{"formula": "MoPt2Si3 contact on ZnTe(001)", "xc": "ML-r2SCAN with HSE06 band edges", "remark": "this method failed a lab check", "barrier height Φ_Bp [eV]": 0.67}
{"formula": "CuAl2 on 6H-SiC(000-1)", "xc": "ML-r2SCAN with HSE06 band edges", "remark": "this method failed a lab check", "barrier height Φ_Bp [eV]": 0.84}
{"formula": "MgGa2 contact on Si(100)", "xc": "ML-r2SCAN with HSE06 band edges", "remark": "this method failed a lab check", "barrier height Φ_Bp [eV]": 0.72}
{"formula": "Re3B contact on CdS(0001)", "xc": "ML-r2SCAN with HSE06 band edges", "remark": "this method failed a lab check", "barrier height Φ_Bp [eV]": 2.16}
{"formula": "ScPt contact on BAs(001)", "xc": "ML-r2SCAN with HSE06 band edges", "remark": "this method failed a lab check", "barrier height Φ_Bp [eV]": 0.66}
{"formula": "MoRh3 contact on SiGe(110)", "xc": "ML-r2SCAN with HSE06 band edges", "remark": "this method failed a lab check", "barrier height Φ_Bp [eV]": 0.26}
{"formula": "V2AlC contact on Si(111), with P segregation", "xc": "ML-r2SCAN with HSE06 band edges", "remark": "this method failed a lab check", "barrier height Φ_Bp [eV]": 0.78}
{"formula": "Zr3Si2 contact on AlN(0001)", "xc": "ML-r2SCAN with HSE06 band edges", "remark": "this method failed a lab check", "barrier height Φ_Bp [eV]": 3.35}